ML-r2SCAN shifted to the HSE06 gap gives Ac4Sn3O12 [P-1] a lowest photon energy with direct absorption coefficient α_dir ≥ 1 μm⁻¹ of 4.27 eV.
ML-r2SCAN shifted to the HSE06 gap predicts that monoclinic La₃HfGeClO₈ [No. 6] has a lowest photon energy with direct absorption coefficient α_dir ≥ 1 μm⁻¹ of 5.84 eV.